Within ML-r2SCAN meta-GGA, the Li-Ag-Au compound Li26Ag3Au3 [P-31m, trigonal] is found to have an estimated bandgap of 0.00 eV.
LaCSb [Cmcm, orthorhombic] was studied in ML-r2SCAN meta-GGA, where its estimated bandgap equals 0.00 eV.
Sc3Gd4O (scandium gadolinium oxide) [P63/mmc, hexagonal] was studied in ML-r2SCAN meta-GGA, where its estimated bandgap equals 0.00 eV.
Li2TiN2 (lithium titanium nitride) [Pmma, orthorhombic] was studied in ML-r2SCAN meta-GGA, where its estimated bandgap equals 1.95 eV.
AuGeTe2 [Pmm2, orthorhombic] was studied in ML-r²SCAN+rVV10, where its estimated bandgap equals 0.00 eV.
Within ML-r2SCAN meta-GGA, the Sr-Ni-Ir compound SrNi3Ir2 [Cmmm, orthorhombic] is found to have an estimated bandgap of 0.00 eV.
Ba16Ti15PoO48 [R-3, rhombohedral] was studied in ML-r2SCAN meta-GGA, where its estimated bandgap equals 2.13 eV.
Cu5InTe4 (copper indium telluride) [P-42m, tetragonal] was studied in ML-r²SCAN+rVV10, where its estimated bandgap equals 0.00 eV.
Within ML-r2SCAN meta-GGA, the Zn-Al-Sn compound Zn2Al2Sn [I4/mmm, tetragonal] is found to have an estimated bandgap of 0.00 eV.
Sc3TiS6 (scandium titanium sulfide) [C2/m, monoclinic] was studied in ML-r2SCAN meta-GGA, where its estimated bandgap equals 0.13 eV.
SrMgF4 (strontium magnesium fluoride) [Cmcm, orthorhombic] was studied in ML-r2SCAN meta-GGA, where its estimated bandgap equals 7.40 eV.
AgAsPt2N2O2 [P21, monoclinic] was studied in ML-r²SCAN+rVV10, where its estimated bandgap equals 0.37 eV.
Nd12Mg4Fe3Te9As4 [P4/mmm, tetragonal] was studied in ML-r²SCAN+rVV10 (remark: 4f levels left out), where its estimated bandgap equals 0.00 eV.
Within ML-r²SCAN+rVV10, CsPrZnTe3 (cesium praseodymium zinc telluride) [Cmcm, orthorhombic] (remark: 4f levels left out) is found to have an estimated bandgap of 1.64 eV.
Ba6Tm3Pa2In3Ag2Se21 [P-1, triclinic] was studied in ML-r²SCAN+rVV10 (remark: 4f levels left out), where its estimated bandgap equals 1.19 eV.
Within ML-DFT (PBEsol), the Ca-Rh-Ir compound Ca2RhIr3 [R-3m, rhombohedral] is found to have an estimated bandgap of 0.00 eV.